Formula & Symmetry & System & Functional & Constant-volume volumetric heat capacity ρc_v [MJ/(m³ K)] \\
\hline
PdMg$_2$Hf$_2$O$_8$ & Cc, No. 9 & temperature: 300 K & ML-r2SCAN+U & 2.7 \\